According to ML-r2SCAN+rVV10 with HSE06 band edges, a V (110) contact to 1L-MoSSe (S side down) (remark: this method failed a lab check) has an electron barrier height of 0.8 eV.
According to ML-r2SCAN+rVV10 with HSE06 band edges, a WSi2 (110) contact to 1L-GeS (remark: this method failed a lab check) has an electron barrier height of 0.9 eV.
According to ML-r2SCAN+rVV10 with HSE06 band edges, a Pd (100) contact to 1L-MoSe2 (remark: this method failed a lab check) has an electron barrier height of 1.0 eV.
At the ML-r2SCAN+rVV10 with HSE06 band edges level, a Co (0001) contact to 1L-WSi2N4 (remark: this method failed a lab check) shows an electron barrier height of 1.0 eV.
At the ML-r2SCAN+rVV10 with HSE06 band edges level, monolayer PdSe2 on Ta(111) (remark: this method failed a lab check) shows an electron barrier height of 1.3 eV.
At the ML-r2SCAN+rVV10 with HSE06 band edges level, monolayer GeSe on NiAl(110) (remark: this method failed a lab check) shows an electron barrier height of 1.0 eV.
At the ML-r2SCAN+rVV10 with HSE06 band edges level, a W (110) contact to 1L-MoS2 (remark: this method failed a lab check) shows an electron barrier height of 0.8 eV.
According to ML-r2SCAN+rVV10 with HSE06 band edges, a Rh (110) contact to 1L-MoSi2N4 (remark: this method failed a lab check) has an electron barrier height of 0.2 eV.
According to ML-r2SCAN+rVV10 with HSE06 band edges, a CoSi2 (111) contact to 1L-BiOI (remark: this method failed a lab check) has an electron barrier height of 0.1 eV.
At the ML-r2SCAN+rVV10 with HSE06 band edges level, a Rh (100) contact to 1L-ZrS3 (remark: this method failed a lab check) shows an electron barrier height of 0.3 eV.
At the ML-r2SCAN+rVV10 with HSE06 band edges level, monolayer BiOCl on PtTe (remark: this method failed a lab check) shows an electron barrier height of 0.1 eV.
At the ML-r2SCAN+rVV10 with HSE06 band edges level, an Os (0001) contact to 1L-Bi2Se3 (remark: this method failed a lab check) shows an electron barrier height of -0.7 eV.